{"compound": "Mg5ZrRh6", "space_group": "Cmmm", "method": "ML-DFT (r2SCAN)", "reflectance (650 nm) [%]": 55.1}